# Approximate values from a learned model for possibly hypothetical materials

La4GaC (space group Cmc21) by ML-DFT (r2SCAN) -> rigidity modulus 17.5 GPa
RaMoO4 (space group I41/a) by ML-r²SCAN, quasi-harmonic to first order -> average linear CTE at 300 K (r2SCAN) 11.9 ppm/K